{"formula": "Sc4MnGa3", "sg": "P4/mmm", "xc": "ML-DFT (r2SCAN)", "elastic modulus (E) [GPa]": 99}
{"formula": "Ti3Ir2Ag", "sg": "P4/mmm", "xc": "ML-DFT (r2SCAN)", "real permittivity ε′ at 633 nm": 1.8}